Every entry in this file is a machine-learned estimate of what the listed functional would return, not a calculated or measured result. Some random noise has been added.

The solute segregation energy (energy with the dopant at its preferred interface site less that with it in the semiconductor) that estimated r2SCAN assigns to As on the Si sublattice at the boundary between Si(110) and a film of RhSi (remark: an idealized interface) is about -0.6 eV.
We consider a layer of CuZn(110) on a substrate of Ni$_{2}$B(101) with B at 0.56 monolayer coverage sandwiched between them (remark: this method has passed no lab check, and failed one on pairs that react), for which the estimated r2SCAN+rVV10 relaxed separation work (lower of the values for leaving the impurity on the film or on the substrate) is 3.08 J m-2.
Property: relaxed separation work (lower of the values for leaving the impurity on the film or on the substrate); system: the Ir(111)/ZnAl$_{2}$O$_{4}$(001) interface with C at 13.8 atoms per nm² (remark: not checked against measurements); estimated r2SCAN value: about 0.60 J m-2.
In the case of the Y(0001)/Ta$_{2}$C(01$\bar{1}$1) interface with H at a dose of 1.3e15 cm^-2 (remark: this method has passed no lab check, and failed one on pairs that react), the relaxed interfacial work of separation from estimated r2SCAN+rVV10 is about 2.2 J m-2.
Entry for the Rh(111)/LaAlO$_{3}$(10$\bar{1}$0) interface with B at 6.4 atoms per nm² (remark: not checked against measurements): estimated r2SCAN interfacial work of separation = 1.21 J m-2.
Modelling the interface between Sr(111) and N-terminated Ta$_{2}$N($\bar{1}$2$\bar{1}$1) containing 2.9 atoms of C per square nanometre (remark: not checked against measurements) with estimated r2SCAN, one finds that the work of separation (relaxed separated slabs minus the joined interface, per unit area, with the impurity on its preferred side) is about 1.61 J m-2.
The entry for HfSi$_{2}$(101) covered first with 10.0 atoms of B per square nanometre and then with Al(111) (remark: this method has passed no lab check, and failed one on pairs that react) records the estimated r2SCAN+rVV10 impurity-modified work of separation as 2.1 J m-2.
The table lists the estimated HSE06 complex binding energy (positive if bound) for neutral pair from neutral constituents for the As-Cu pair (As_Ca–Cu_Ca) in fluorite CaF₂ as about 6.0 eV.
Estimated HSE06 puts the interstitial trapping energy (energy before capture minus energy after, neutral charge states throughout) for Au at an interstitial site trapped by the dopant-decorated vacancy Te3V in diamond cubic Si (#227) at 2.6 eV.
The entry for a Re dopant on a Sn site adjacent to an interstitial Co atom in tetragonal SnO records the estimated HSE06 binding energy (positive if they attract) (between neutral defects) as 2.0 eV.
Estimated pairing energy (isolated neutral defects minus neutral pair, positive if bound) for the La-on-Mo substitution and an adsorbed Sc atom side by side in MoS$_{2}$ monolayer (estimated HSE06): 2.62 eV.
The estimated r2SCAN data give the interface segregation energy for the Hf interstitial at the interface between a-Lu$_{2}$O$_{3}$ and Ge(100) (remark: an idealized interface; a learned potential made the glass) as -6.4 eV.
Based on estimated HSE06, the capture energy (drop in energy on adding one neutral interstitial to the neutral cluster) for the complex formed when interstitial Co joins a vacancy decorated with one In on adjacent substitutional sites in Ge (germanium) is estimated at about 2.3 eV.
According to estimated HSE06, the E_bind (neutral pair from neutral constituents, positive if bound) for the Na–H complex (Na_Si–Hᵢ) in zinc-blende Si₀.₅Ge₀.₅ (F4̄3m, cubic, an ordered alloy) equals 2.17 eV.
